{"compound": "ordered inverse spinel magnesium orthostannate", "space_group": "P4₁22, no. 91", "method": "ML-HSE", "predicted direct band gap [eV]": 4.90}